Estimates, from a fitted model

For each compound: ML-estimated volume modulus [GPa]; ML-estimated volume per atom V₀ [Å^3]; ML-estimated enthalpy of formation [eV/at.]; ML-estimated highest zone-centre phonon frequency [cm⁻¹]; ML-estimated Vickers hardness [GPa]
Al0.8Pt0.1896Co6.1304W0.88: 220, 11.6, -0.12, 320, 5.4
PrS3C: 50, 21, -1.22, 1000, 2.13
RbInTe2: 17, 37, -0.81, 180, 0.90
Tb2Se3: 75, 25, -2.11, 210, 2.87
Ba2Gd3Al4Fe3O17: 140, 12.4, -3.08, 830, 8.8
Si0.08C3.92N3: 23, 13.4, 0.43, 2300, 5.9
Ni2CoC: 220, 9.6, 0.04, 680, 5.4
Cu(RhSi3)4: 160, 14.9, -0.39, 440, 10.8
Ti3Si0.34Ge0.66C2: 180, 12.2, -0.90, 680, 3.15
Si0.9K0.1: 79, 19.4, -0.06, 510, 7.3
Fe0.45Mn0.55: 120, 12.2, -0.03, 310, 5.1
Ti2Al0.94Sn0.06C: 140, 13.9, -0.74, 640, 5.0
Cs2.1Rb0.9FeO3: 37, 22, -1.65, 620, 1.89
Y2RuPd8: 160, 16.4, -0.55, 230, 3.54
La2Sb4Pt3: 110, 24, -1.03, 180, 4.20
RbC3: 24, 21, 0.12, 2400, 2.35
Fe3W3N: 310, 12.1, -0.11, 600, 13.5
K3GaH6: 15, 16.7, -0.27, 1700, 1.63
HoRu4Sb12: 100, 23, -0.34, 240, 4.55
Fm-3m Zn0.64Fe0.36O: 170, 10.3, -1.65, 470, 5.2
AsNO: 39, 14.9, -0.47, 1000, 5.2
CaNiIr2O6: 190, 10.9, -1.49, 690, 10.5
I4/mmm Pb2NiO2Ca2S2: 58, 18.5, -1.59, 560, 2.72
Zr3SiO8: 220, 10.8, -3.63, 860, 13.1
TlBiO2: 28, 19.7, -1.04, 500, 1.48
Ca2.6Ba0.4V2O8: 78, 13.7, -3.05, 920, 5.1
R-3m TlBiAs2: 38, 27, -0.04, 190, 1.11
Y2Pd2O7: 200, 11.7, -2.17, 660, 13.2
La0.95Pd0.05: 29, 37, -0.12, 120, 0.60
P63mc Pt7Pd3: 260, 15.0, -0.02, 220, 0.81
V5Se4: 80, 16.3, -0.80, 310, 4.06
B2Co: 260, 7.5, -0.19, 890, 16.3